Surrogate-model predictions

[ML-predicted HSE06] zinc-blende ZnTe, N-on-Te substitution directly beside Sr substituting for Zn: binding energy of the pair in charge state -1 = 0.62 eV
[estimated HSE06] β-Ga2O3, Se on O's site next to a vacancy of O: binding energy with pair and constituents neutral = 0.35 eV
[estimated HSE06] wurtzite ZnO, C_O-Mn_Zn complex: binding energy of the pair in charge state +3 = 0.51 eV
[estimated HSE06] monoclinic ZrO2, Li_i defect next to Ba substituting for Zr: E_B (neutral) = 3.83 eV
[ML-estimated HSE06] 4H-SiC (space group P63mc), single As atom replacing Si in the first coordination shell of Be on the C sublattice: defect-pair binding energy for As_Si(+1) + Be_C(0) → As_Si–Be_C(+1) = 1.19 eV
[ML-predicted HSE06] wurtzite GaN, 1NN complex of one Cl atom in an interstitial position with the O_N substitutional defect: pair binding energy (O_N(+1) + Cl_i(+1) → O_N–Cl_i(+2)) = -0.39 eV
[surrogate HSE06] C (space group Fd-3m), Cr_C-C_i pair: binding energy (positive if they attract) (Cr_C(0) + C_i(-1) → Cr_C–C_i(-1)) = 4.35 eV
[ML-predicted HSE06] sapphire (Al2O3), Ba at a site normally held by Al adjacent to Re on the Al sublattice: neutral complex dissociation energy = 3.95 eV